compound	symmetry	theory	remark	result
amorphous Hf59Si24Al17 oxynitride with 50% N	-	ML-r²SCAN+rVV10	a learned potential made the glass	formation energy per atom -2.43 eV atom⁻¹
La6NiGe2	P-62m	ML-DFT-r2SCAN	-	bulk modulus B<sub>0</sub> 46.7 GPa
glassy 98SiO<sub>2</sub>-2TiO<sub>2</sub> (mol%)	-	an ML model of a learned potential	-	ρ<sub>mass</sub> 2.16 g/cm³
Sr<sub>2</sub>V<sub>2</sub>SiS<sub>3</sub>O<sub>4</sub>	P2<sub>1</sub>/m, #11	ML-DFT-r2SCAN	-	effective hole mass 6.5 m₀